# Surrogate-model predictions

Nb(110) on Ti-ended TiB2(0001) (aluminium diboride structure) was studied in ML-r2SCAN+rVV10 (remark: this method failed a lab check), where its work of separation equals 4.80 J/m².

Within ML-r2SCAN+rVV10, the Sb (0001)/rock salt-type LiF (001) interface (remark: this method failed a lab check) is found to have a work of separation of 0.19 J/m².

Ta(110) on CdF2(110) (fluorite structure) was studied in ML-r2SCAN+rVV10 (remark: this method failed a lab check), where its work of separation equals 2.37 J/m².

Within ML-r2SCAN+rVV10, the Pb (111)/fluorite-type BaF₂ (110) interface (remark: this method failed a lab check) is found to have a work of separation of 0.27 J/m².

Within ML-r2SCAN+rVV10, Nb(110) on NiSi2(111) (fluorite structure) (remark: this method failed a lab check) is found to have a work of separation of 3.80 J/m².

the Hf (0001)/Pt-terminated delafossite-type PtCoO₂ (0001) interface was studied in ML-r2SCAN+rVV10 (remark: this method failed a lab check), where its work of separation equals 6.51 J/m².

Within ML-r2SCAN+rVV10, the K (110)/zircon-type HfSiO₄ (101) interface (remark: this method failed a lab check) is found to have a work of separation of 0.88 J/m².

Bi(0001) on OsO2(110) (rutile structure) was studied in ML-r2SCAN+rVV10 (remark: this method failed a lab check), where its work of separation equals 1.20 J/m².

the Mo (110)/molybdenum disilicide-type WSi₂ (101) interface was studied in ML-r2SCAN+rVV10 (remark: this method failed a lab check), where its work of separation equals 4.53 J/m².

Within ML-r2SCAN+rVV10, the Ta (110)/C-terminated tungsten carbide-type MoC (0001) interface (remark: this method failed a lab check) is found to have a work of separation of 6.59 J/m².

Within ML-r2SCAN+rVV10, Pb(111) on LiYF4(112) (scheelite structure) (remark: this method failed a lab check) is found to have a work of separation of 0.26 J/m².

Rh(001) on Zr-ended ZrB2(0001) (aluminium diboride structure) was studied in ML-r2SCAN+rVV10 (remark: this method failed a lab check), where its work of separation equals 6.07 J/m².

Within ML-r2SCAN+rVV10, Rh(111) on Ta2B(101) (CuAl2 structure) (remark: this method failed a lab check) is found to have a work of separation of 5.51 J/m².

Within ML-r2SCAN+rVV10, the Pb (001)/shcherbinaite-type V₂O₅ (001) interface (remark: this method failed a lab check) is found to have a work of separation of 0.72 J/m².

the Ca (111)/orthorhombic perovskite-type LaGaO₃ (010) interface was studied in ML-r2SCAN+rVV10 (remark: this method failed a lab check), where its work of separation equals 3.06 J/m².

Pd(001) on NbO(110) (niobium monoxide structure) was studied in ML-r2SCAN+rVV10 (remark: this method failed a lab check), where its work of separation equals 3.66 J/m².